BaBi3 [Immm] by ML-r²SCAN+rVV10 => ωp 4.7 eV
GeZn7 [Fm-3m, No. 225] by ML-r²SCAN => ωp 9.3 eV
GdYZnGa6Ni5 [P-3m1, No. 164] by ML-r²SCAN => ωp 4.4 eV
Hg2SeS [P-4m2] by ML-r²SCAN => ωp 0.6 eV
AcMoC2 [Pnma, No. 62] by ML-r²SCAN => ωp 2.9 eV
YAl8Cr5Au7 [Immm] by ML-r²SCAN => ωp 2.4 eV
Cu3NiAg4Sb6Te6S8 [Cmc2_1, No. 36] by ML-r²SCAN, from the Fermi surface => direction-averaged plasma frequency 1.1 eV
Sc4GeSbSe2 [P2/m, No. 10] by ML-r²SCAN => ωp 3.6 eV
TaMoO [Cmc2_1, No. 36] by ML-r²SCAN => ωp 3.9 eV
Sc9MgIn2 [P4/mmm, No. 123] by ML-r²SCAN => ωp 2.2 eV
ScAu [Cmcm, No. 63] by ML-r²SCAN => ωp 3.7 eV
VMn2Rh3 [Pmmm] by ML-r²SCAN => ωp 3.6 eV
Ni2TiIn4 [I4/mmm, No. 139] by ML-r²SCAN => ωp 3.2 eV
Ti6RuBi2 [P-62m] by ML-r²SCAN => ωp 1.9 eV
ScC2 [I4/mmm] by ML-r²SCAN => ωp 7.0 eV
Nd4Al7Si4Ge14Te11 [P3m1] by ML-r²SCAN => ωp 1.8 eV